# Machine-learning estimates for materials that may not exist

Pt24Pd2Ga3Ce3Sr [C2/m] by ML-r2SCAN -> Drude plasma frequency 2.4 eV
C6O8Br4N4Re [P21/c] by ML-r2SCAN+rVV10 -> heat of formation -0.3 eV/atom
nickel orthogermanate [Fd-3m], (100) surface by ML-r2SCAN -> ionization potential 6.7 eV
CsBaF3 [Pm-3m], (110) surface, from the bulk band edges by ML-r2SCAN -> ionization potential 7.1 eV
non-crystalline Ti32Te64Se4 (at.%) by ML-r2SCAN (remark: a learned potential made the glass) -> static dielectric constant 25
In6PdLa [P4/mmm] by ML-r2SCAN -> heat of formation -0.5 eV/atom
RuScSr3O6 [R-3c] by ML-r2SCAN -> optical dielectric constant 5.0
film of cubic KCl (100) on cubic Cs2TeCl6 (111) by ML-r2SCAN+rVV10 (remark: this method failed a lab check) -> work of separation 0.2 J m-2